Machine-learning estimates, not calculations

Compound & Space group & Case & Functional & Result \\
\hline
baddeleyite-type HfO2 & - & selenium on the oxygen site next to a N_i interstitial & ML-HSE06 & binding energy at E_F = mid-gap 0.28 eV \\
Si & - & substitutional Al neighboring substitutional vanadium & estimated HSE06 & binding energy (positive if they attract) (Al_Si(-1) + vanadium_Si(+1) → Al_Si–vanadium_Si(0)) 0.86 eV \\
wurtzite GaN & P63mc & hafnium in place of one gallium atom paired with a lithium interstitial & estimated HSE06 & binding energy for all-neutral constituents -0.39 eV \\
crystalline InGaZnO4, with Ga and Zn ordered in rows & - & single Ag atom replacing Ga as a nearest neighbour of the Cd_Zn substitutional defect & ML-HSE06 & binding energy (positive if they attract) (Fermi level at the valence band's top) -0.11 eV \\
HfZrO4 & Pc & one Be atom in place of a host Hf atom as a nearest neighbour of Sr occupying one Hf site, an ordered alloy & ML-estimated HSE06 & pair binding energy at total charge -4 -0.04 eV \\